# Neural-network predictions for known or invented materials (not simulated directly)

We ran ML-r2SCAN+rVV10 on Te3SiO8(010) in Pna21, #33 and found that its direction-averaged surface stress (tensile positive) is 0.0 N/m.

When the (100) surface of Au2ZrIn in Fm-3m is calculated with ML-r2SCAN, the direction-averaged surface stress (tensile positive) is 1.5 N/m.

We ran ML-r2SCAN+U on the (010) surface of ZnVOF4 in Fdd2 and found that its direction-averaged surface stress (tensile positive) is 0.2 N/m.

When H21C20Br3O5(100) in C2, #5 is calculated with ML-r2SCAN, the direction-averaged surface stress (tensile positive) is 0.1 N/m.